Surrogate-model predictions

1. NbO (100) (Pm3̄m) covered by NbGe₂ (0001) (P6₂22): ML-estimated r²SCAN+rVV10 work of separation 3.7 J/m²
2. TlCl (110) (Pm3̄m) covered by ZrN (100) (Fm3̄m): ML-estimated r²SCAN+rVV10 (remark: this method failed a lab check: work of separation) work of separation 1 J/m²
3. Pm-3m TiTc(110) on P6/mmm FeSn(20-21): ML-estimated r²SCAN+rVV10 work of separation 3.7 J/m²
4. ZnS (101̄0) (P6₃mc) [4H polytype] covered by GeTe (111) (Fm3̄m): ML-estimated r²SCAN+rVV10 work of separation 0.5 J/m²
5. LaMg (111) (Pm3̄m) covered by ScGe (001) (Cmcm): ML-estimated r²SCAN+rVV10 work of separation 1.9 J/m²
6. PrN (100) (Fm3̄m) covered by CsPbBr₃ (010) (Pnma): ML-estimated r²SCAN+rVV10 work of separation 0.6 J/m²
7. KCl (100) (Fm3̄m) covered by Sr₃BiN (110) (Pm3̄m): ML-estimated r²SCAN+rVV10 work of separation 0.4 J/m²
8. Ag₂O (100) (Pn3̄m) covered by Ir (111) (Fm3̄m): ML-estimated r²SCAN+rVV10 (remark: this method failed a lab check: work of separation) work of separation 2.8 J/m²
9. ZrAl₃ (001) (I4/mmm) covered by W (111) (Im3̄m): ML-estimated r²SCAN+rVV10 work of separation 4.1 J/m²
10. Sb (0001) (R3̄m) covered by PrB₆ (111) (Pm3̄m): ML-estimated r²SCAN+rVV10 work of separation 0.5 J/m²
11. Ima2 Sr2In2O5(100) on I-4 ZnGa2Te4(100): ML-estimated r²SCAN+rVV10 work of separation 1 J/m²
12. P63/mmc MoS2(0001) on Fm-3m Rb2Se(110): ML-estimated r²SCAN+rVV10 work of separation 0.3 J/m²
13. F-43m NiMnSb(111) on P2/c ScNbO4(110): ML-estimated r²SCAN+rVV10 (remark: this method failed a lab check: work of separation) work of separation 1.7 J/m²
14. Sc₂O₃ (100) (Ia3̄) covered by CoPt (001) (P4/mmm): ML-estimated r²SCAN+rVV10 (remark: this method failed a lab check: work of separation) work of separation 1.4 J/m²
15. Fm-3m Al(111) on R-3m As(0001): ML-estimated r²SCAN+rVV10 work of separation 0.6 J/m²
16. MnGa (001) (P4/mmm) covered by Ti₂GaN (101̄1) (P6₃/mmc): ML-estimated r²SCAN+rVV10 work of separation 3.3 J/m²